{"formula": "hafnium germanate", "sg": "I41/amd, #141", "case": "interstitial hafnium", "xc": "ML-r2SCAN with HSE06 band edges", "remark": "further charges may be stable", "transition level above valence band (+1/0) [eV]": 4.38}
{"formula": "ordered Mg0.125Zn0.875O", "sg": "Cm, #8", "case": "aluminum at the magnesium position", "xc": "ML-r2SCAN with HSE06 band edges", "remark": "further charges may be stable", "transition level above valence band (+1/0) [eV]": 2.80}
{"formula": "Pd3GeO8", "sg": "Immm, #71", "case": "hydrogen in an interstitial position", "xc": "ML-r2SCAN with HSE06 band edges", "remark": "further charges may be stable", "transition level above valence band (+1/0) [eV]": 1.59}
{"formula": "K3Ag3As2", "sg": "R-3m, #166", "case": "iron at the potassium position", "xc": "ML-hybrid DFT (HSE06)", "remark": "further charges may be stable", "transition level above valence band (+1/0) [eV]": 0.63}
{"formula": "Ca(OCN)2", "sg": "C2/c, #15", "case": "interstitial nitrogen", "xc": "ML-hybrid DFT (HSE06)", "remark": "further charges may be stable", "transition level above valence band (+1/0) [eV]": 1.75}
{"formula": "zinc metagermanate", "sg": "R-3, #148", "case": "interstitial oxygen", "xc": "ML-r2SCAN with HSE06 band edges", "remark": "further charges may be stable", "transition level above valence band (+1/0) [eV]": 1.34}
{"formula": "KHF2", "sg": "I4/mcm", "case": "interstitial Cu", "xc": "ML-r2SCAN with HSE06 band edges", "remark": "further charges may be stable", "transition level above valence band (+1/0) [eV]": 7.44}
{"formula": "ZnAlAsTe", "sg": "R3m, #160", "case": "indium at the zinc position", "xc": "ML-r2SCAN+rVV10 with HSE06 band edges", "remark": "further charges may be stable", "transition level above valence band (+1/0) [eV]": 1.97}
{"formula": "TiO2", "sg": "P42/mnm", "case": "F on O's site", "xc": "ML-DD-RSH-CAM", "remark": "further charges may be stable", "transition level above valence band (+1/0) [eV]": 3.45}
{"formula": "Tl2CeAcSe4", "sg": "P2/m, #10", "case": "iodine at the selenium position", "xc": "ML-DD-RSH-CAM", "remark": "further charges may be stable", "transition level above valence band (+1/0) [eV]": 2.41}
{"formula": "ordered Mg0.125Zn0.875Se", "sg": "F-43m, #216", "case": "aluminum at the zinc position", "xc": "ML-hybrid DFT (HSE06)", "remark": "further charges may be stable", "transition level above valence band (+1/0) [eV]": 2.50}
{"formula": "KBaYSi2O7", "sg": "P21/c, #14", "case": "vanadium at the silicon position", "xc": "ML-hybrid DFT (HSE06)", "remark": "further charges may be stable", "transition level above valence band (+1/0) [eV]": 3.09}